Estimated by a model fitted to DFT

silicon, nearest-neighbor pair of a Cr_i interstitial and a Ti atom occupying a Si site; estimated HSE06; fixed-charge binding energy (q = +1): 0.34 eV
zinc-blende InP, complex of Y on the In sublattice and a single Y atom replacing In at nearest-neighbour separation; ML-predicted HSE06; binding energy of the neutral pair: -0.07 eV
zinc-blende GaP, vacancy on the Ga site paired with a Ni atom at an interstitial site; ML-estimated HSE06; binding energy associated with v_Ga(-1) + Ni_i(0) → v_Ga–Ni_i(-1): 2.15 eV
bixbyite Sc2O3, substitutional silver on the scandium sublattice next to a hydrogen atom at an interstitial site; estimated HSE06; complex binding energy, Ag_Sc(+1) + H_i(+1) → Ag_Sc–H_i(+2): 0.09 eV
β-Ga2O3 (space group C2/m), Hf_Ga-Fe_i complex; estimated HSE06; binding energy of the complex formed via Hf_Ga(+1) + Fe_i(0) → Hf_Ga–Fe_i(+1): 0.1 eV
monoclinic ZrO2, C atom occupying a Zr site beside substitutional C on the O sublattice; ML-estimated HSE06; binding energy for all-neutral constituents: 3.53 eV
2H-WSe2, one F atom in place of a host Se atom and a single Ge atom replacing W on neighbouring sites; estimated HSE06; neutral complex dissociation energy: 1.44 eV
α-quartz SiO2, Ga on O's site next to Ga on Si's site; ML-HSE06; binding energy (positive if they attract) (between neutral defects): 4.71 eV
zinc-blende GaAs (space group F-43m), interstitial C next to interstitial Mn; ML-HSE06; pair binding energy at total charge 0: 1.29 eV
baddeleyite-type HfO2, single C interstitial and the Na_Hf substitutional defect on neighbouring sites; estimated HSE06; binding energy of the neutral pair: 7.51 eV
bixbyite In2O3 (space group Ia-3), Y on In's site next to interstitial H; surrogate HSE06; binding energy at E_F = the conduction band's bottom: 0.1 eV
quartz-type GeO2, Si substituting for O as a nearest neighbour of Ni substituting for Ge; ML-predicted HSE06; binding energy when E_F lies at the conduction band's bottom: -0.6 eV
In0.5Ga0.5As, with In and Ga in alternate (001) planes (the real alloy is mostly random), Y substituting for Ga beside a Hf atom occupying a Ga site; surrogate HSE06; charge-neutral pair binding energy: 0.02 eV
cubic Y2O3 (space group Ia-3), complex of Li occupying one Y site and a single Hf atom replacing Y at nearest-neighbour separation; surrogate HSE06; neutral complex dissociation energy: 4.53 eV
β-Si3N4, B atom occupying a Si site next to C substituting for N; surrogate HSE06; binding energy when E_F lies at the conduction band's bottom: -0.94 eV
wurtzite AlN (space group P63mc), substitutional Cl on the N site next to Si occupying one Al site; estimated HSE06; binding energy (positive if they attract) (Fermi level at the valence band's top): -1.43 eV
hexagonal La2O3, Ag_La substitution paired with C at a La site; ML-predicted HSE06; fixed-charge binding energy for Ag_La(-2) + C_La(-5) → Ag_La–C_La(-7): -0.74 eV
rhombohedral LaAlO3 (space group R-3c), As_O-Ga_La pair; ML-estimated HSE06; defect-pair binding energy for As_O(-1) + Ga_La(-2) → As_O–Ga_La(-3): 0.72 eV
4H-SiC, substitutional Ta on the C site in the first coordination shell of Ge at a site normally held by C; estimated HSE06; binding energy (positive if they attract) (between neutral defects): 0.1 eV
rutile (TiO2), Ca_Ti-Te_O pair; estimated HSE06; binding energy of the +5 complex: 1.09 eV
wurtzite GaN, nearest-neighbor pair of an extra, interstitial beryllium atom and tin on the gallium site; ML-predicted HSE06; binding energy when E_F lies at mid-gap: -1.06 eV
InGaZnO4 (space group P2/m), lutetium at a gallium site paired with a Ti_In substitution, an ordered alloy; ML-predicted HSE06; energy lowering upon pairing, Lu_Ga(0) + Ti_In(+1) → Lu_Ga–Ti_In(+1): 0.15 eV
bulk hexagonal BN, Lu on B's site next to Zn on B's site; ML-predicted HSE06; binding energy (positive if they attract) (Fermi level at mid-gap): 0.17 eV
zinc-blende CdTe, 1NN complex of an interstitial Ni atom with substitutional Br on the Te site; ML-predicted HSE06; binding energy (positive if they attract) (between neutral defects): 0.18 eV
sapphire (Al2O3), one B atom in place of a host Al atom and the Mg_Al substitutional defect on neighbouring sites; ML-predicted HSE06; binding energy (positive if they attract) (between neutral defects): 0.98 eV
fluorite CaF2, nearest-neighbor pair of a Si_Ca substitution and a Na atom occupying a Ca site; ML-predicted HSE06; energy released by the reaction Na_Ca(-1) + Si_Ca(+2) → Na_Ca–Si_Ca(+1): 1.06 eV
rutile SnO2, single Cd atom replacing Sn with Ge substituting for Sn as its nearest neighbour; ML-HSE06; binding energy (attraction positive) for Cd_Sn(-1) + Ge_Sn(0) → Cd_Sn–Ge_Sn(-1): 0.43 eV
alpha-Ge, pair made of vanadium at an interstitial site and Be at an interstitial site; estimated HSE06 hybrid DFT; binding energy of the complex for Fermi level in the middle of the gap (energy cost of separating the pair): 1.1 eV
Hf0.5Zr0.5O2 in hafnia's polar orthorhombic form, with Hf and Zr in alternate (001) planes, nearest-neighbor pair of an O atom at an interstitial site and substitutional Zr on the O sublattice; estimated HSE06; binding energy for Zr_O(0) + O_i(-2) → Zr_O–O_i(-2): 1.32 eV
bulk 2H-MoS2, scandium in place of one molybdenum atom paired with silicon substituting for molybdenum; ML-HSE06; equilibrium binding energy at the conduction band's bottom: -0.93 eV
zircon-type HfSiO4, complex of a single Mn atom replacing Hf and Al occupying one Hf site at nearest-neighbour separation; ML-HSE06; charge-conserving binding energy for Al_Hf(0) + Mn_Hf(+2) → Al_Hf–Mn_Hf(+2): 0.28 eV
rock-salt MgO, Ca at a Mg site paired with an extra, interstitial H atom; estimated HSE06; binding energy of the complex formed via Ca_Mg(0) + H_i(+1) → Ca_Mg–H_i(+1): 0.13 eV